SrMg3Ga4Cu2Pd2 in P4/mmm by ML-r2SCAN => optical absorption per unit volume of a small spherical particle in water between 700 and 1350 nm 3.43 μm²/μm³
La$_5$Hf$_3$ in I4/mcm, No. 140 by ML-r2SCAN => V/N 31.1 Å^3/atom
TiCPdCd in F$\bar{4}$3m, No. 216 by ML-r2SCAN => visible light transmittance of a 10 nm film 26.1 %
Al$_{10}$GaAu$_4$ in I4/m, No. 87 by ML-r2SCAN => visible light transmittance of a 10 nm film 38.2 %
Y$_3$Rh$_9$Ga$_3$Ge$_2$ in P$\bar{6}$2m, No. 189 by ML-r2SCAN => 633 nm reflectance 55.6 %
hexagonal InN(10$\bar{1}$0)/cubic CaSe(100) interface by ML-r2SCAN+rVV10 => interfacial dipole 0.68 eV
orthorhombic CoB(001)/hexagonal AgCoO$_2$(0001) interface by ML-r2SCAN+rVV10 => interfacial dipole 1.07 eV
Zr2Nb6AlGa3C2 in P-1 by ML-r2SCAN (remark: probably metallic, and in good metals electrons carry most of the heat) => glass limit of κ$_{lat}$ 1.14 W/mK